Estimated by a model fitted to DFT

According to estimated HSE06, a Si_Ga substitution beside Sc in place of one Ga atom in InGaZnO4 (P2/m) (an ordered alloy) has an energy lowering upon pairing, Sc_Ga(0) + Si_Ga(+1) → Sc_Ga–Si_Ga(+1) of 0.13 eV.
According to surrogate HSE06, the Br_F-V_Ca pair in fluorite CaF2 (remark: shallow levels aren't counted) has a (+2/+1) level measured from the valence band maximum of 1.43 eV.